Throughout this document, values are a machine-learned model's estimates of what the named functional would produce, not calculations or measurements. Some random noise has been added.

As for Cr3Si on SiGe(001) with S substituting for Si at the interface (remark: an idealized interface), the segregation energy (negative when the best interface site is more stable than a site inside the semiconductor) with surrogate r2SCAN comes out at about -1.9 eV.
For the binding energy (drop in energy from two distant neutral defects to one neutral pair) of substitutional Cu on the Ga site next to Ag occupying one Ga site in GaAs, surrogate HSE06 yields about 0.3 eV.
Q: What is the surrogate HSE06 pair binding energy for the 1NN complex of Nb occupying one Ca site with Ni substituting for Ca in CaF2 (remark: all defects neutral)? A: 1.6 eV.
In this work, the segregation energy per dopant atom for a single S interstitial in the interfacial region of CoSi (FeSi type)/Ge(001) (remark: an idealized interface) at the surrogate r2SCAN level is about -2.7 eV.
If you need the segregation energy per dopant atom for interstitial B located at the Si(110)/GdSi (FeB type) boundary (remark: an idealized interface), surrogate r2SCAN gives -4.1 eV.
If surrogate HSE06 is used for the H-on-Ge substitution adjacent to the Se_Si substitutional defect in SiGe, ordered as zinc blende (the real alloy is random), the resulting complex binding energy (sum of the two neutral formation energies minus that of the neutral pair) is 2.89 eV.
Method: surrogate HSE06; property: binding energy (cost of moving the two defects far apart, all species neutral); structure: the Ti_i defect adjacent to the O monovacancy in cuprite Cu2O; value: 0.66 eV.
When substitutional Na on the Ga site in the first coordination shell of an interstitial Cu atom in zinc-blende GaSb is treated with surrogate HSE06, the binding energy (energy released when two neutral defects form a neutral pair) is about 1.6 eV.
As for La at a site normally held by Ge directly beside the Mo_i defect in quartz-type GeO2, the neutral-state binding energy with surrogate HSE06 comes out at 6.1 eV.
For reference, the surrogate HSE06 neutral binding energy (referenced to the two isolated neutral defects, positive if pairing is favoured) for the nearest-neighbour configuration of one Y atom in place of a host Si atom and the F-on-Si substitution in SiGe (F-43m) is about 2.5 eV.
Method: surrogate HSE06; property: neutral complex binding energy; structure: Sr on the Ge sublattice directly beside Au substituting for Si in SiGe, ordered as zinc blende (the real alloy is random); value: about 1.4 eV.
In this work, the bulk-to-interface segregation energy for the C_i defect sitting between the TaGe2 (CrSi2 type) film and the Si(110) surface (remark: an idealized interface) at the surrogate r2SCAN level is about -2.8 eV.
The surrogate HSE06 prediction for the cluster binding energy (isolated neutral vacancy and dopants minus the neutral cluster) of the vacancy-centred SiZn2V cluster in germanium is 1.9 eV.
The entry for the HfSn (relaxed from COD 2310242)/Si(001) interface with an interstitial Hf atom (remark: an idealized interface) records the surrogate r2SCAN segregation energy per dopant atom as -3.2 eV.
The entry for an extra Sc atom between lattice sites directly beside Sb substituting for O in rock-salt MgO records the surrogate HSE06 binding energy (separated minus paired, all defects neutral) as 7.27 eV.
The entry for the Sb(0001)/YB6(111) (calcium hexaboride structure) stack with 1.57 ML of F between the layers (remark: this method has passed no lab check, and failed one on pairs that react) records the surrogate r2SCAN+rVV10 interfacial work of separation (both surfaces relaxed, impurity retained by the one that binds it more strongly) as 0.3 J/m².
At the surrogate r2SCAN level, the interface segregation energy (referenced to the dopant inside the semiconductor, negative if the best interface site attracts it) for Sn occupying one Si site at the interface between Au and Si(110) (remark: an idealized interface) is 0.1 eV.
